## LiTa5Os4(001) (C2/m)
ML-DFT (r2SCAN) results
γ_surf: 2.73 J/m²

## Bi(0001) on MgTiO3(10−14) (ilmenite structure)
ML-r2SCAN+rVV10 with HSE06 band edges results
Schottky barrier Φ_n: 1.21 eV